Estimated by a model fitted to DFT

BaCeO3(010) [Pnma]/K2O(110) [Fm-3m]; ML-r²SCAN+rVV10; separation work 1.3 J/m²
RuAl(110)/Fe2P-structured Pd2Si(0001) interface; ML-r²SCAN+rVV10 (remark: this method has passed no lab check, and failed one on pairs that react); ideal work of separation (W_sep) 3.6 J/m²